Learned estimates of DFT results for possibly hypothetical materials (not simulated directly).

With ML-r²SCAN+rVV10, we obtain for monoclinic Ti2K6OSe6 in P2_1/c, monoclinic a predicted minimum vertical gap between the valence and conduction bands of 2.29 eV. With ML-r²SCAN+rVV10, we obtain for monoclinic InTl2NaCl4 in P2/m, monoclinic a predicted minimum vertical gap between the valence and conduction bands of 1.62 eV. With ML-r²SCAN+U, we obtain for tetragonal Fe11Si6O32 in P-42m, tetragonal a predicted minimum vertical gap between the valence and conduction bands of 0.49 eV. Calculations on Y3Cu3Sb4 in R3 with ML-DFT-HSE06 yield a predicted minimum vertical gap between the valence and conduction bands of 0.67 eV. With ML-r²SCAN+rVV10, we obtain for monoclinic Sc2GeSe5 in C2/c, monoclinic a predicted minimum vertical gap between the valence and conduction bands of 1.21 eV. With ML-DFT-HSE06, we obtain for Sn10B4Se3S15 in C2 a predicted minimum vertical gap between the valence and conduction bands of 1.80 eV. With ML-DFT-r2SCAN, we obtain for orthorhombic BeLi2O2 in Pmma, orthorhombic a predicted minimum vertical gap between the valence and conduction bands of 6.27 eV. With ML-DFT-HSE06, we obtain for monoclinic VTa3SbP3O16 in P2_1, monoclinic a predicted minimum vertical gap between the valence and conduction bands of 1.64 eV. Calculations on orthorhombic BiYS3 in Pnma, orthorhombic with ML-DFT-r2SCAN yield a predicted minimum vertical gap between the valence and conduction bands of 2.05 eV. With ML-DFT-HSE06, we obtain for orthorhombic CoBO3 in Pbca, orthorhombic a predicted minimum vertical gap between the valence and conduction bands of 3.58 eV. Calculations on tetragonal WBe3N4 in I-42m, tetragonal with ML-r²SCAN+rVV10 yield a predicted minimum vertical gap between the valence and conduction bands of 3.37 eV. With ML-DFT-r2SCAN, we obtain for orthorhombic InY3Se6 in Cmc2_1, orthorhombic a predicted minimum vertical gap between the valence and conduction bands of 2.01 eV. Calculations on C2H12GaS2O11P3 in Cc with ML-DFT-HSE06 yield a predicted minimum vertical gap between the valence and conduction bands of 6.12 eV. Calculations on triclinic Sn7Se13 in P1, triclinic with ML-DFT-HSE06 yield a predicted minimum vertical gap between the valence and conduction bands of 1.08 eV. Calculations on monoclinic FeCs3F6 in P2_1/c, monoclinic with ML-DFT-r2SCAN yield a predicted minimum vertical gap between the valence and conduction bands of 2.99 eV. Calculations on monoclinic MoVMg2O6 in C2/c, monoclinic with ML-DFT-HSE06 yield a predicted minimum vertical gap between the valence and conduction bands of 1.69 eV. Calculations on C17H16BrNO2 in P21 with ML-DFT-HSE06 yield a predicted minimum vertical gap between the valence and conduction bands of 4.09 eV. Calculations on orthorhombic AlMgB6 in Ccce, orthorhombic with ML-DFT-PBEsol yield a predicted minimum vertical gap between the valence and conduction bands of 0.66 eV. Calculations on SnSe in Pnma with ML-r²SCAN+rVV10 yield a predicted minimum vertical gap between the valence and conduction bands of 1.13 eV. With ML-r²SCAN+rVV10, we obtain for monoclinic AlRbTeO in Cc, monoclinic a predicted minimum vertical gap between the valence and conduction bands of 3.35 eV. With ML-DFT-HSE06, we obtain for rhombohedral Bi5Tl5Na10Br18Cl12 in R-3, rhombohedral a predicted minimum vertical gap between the valence and conduction bands of 3.66 eV. Calculations on tetragonal Ca2Ba2Sb2S in I4/mmm, tetragonal with ML-r²SCAN+rVV10 yield a predicted minimum vertical gap between the valence and conduction bands of 0.88 eV. Calculations on tetragonal PaHfGaO6 in P4_2nm, tetragonal with ML-DFT-HSE06 yield a predicted minimum vertical gap between the valence and conduction bands of 4.77 eV. Calculations on orthorhombic ScGeBO5 in P2_12_12_1, orthorhombic with ML-DFT-HSE06 yield a predicted minimum vertical gap between the valence and conduction bands of 6.07 eV.